- a-HfSiO<sub>4</sub> covered by largely disordered CuTi, with 7 interfacial O atoms per nm²: ML-DFT (r2SCAN) (remark: a learned potential made the glass; this method failed a lab check) gate electrode EWF 4.26 eV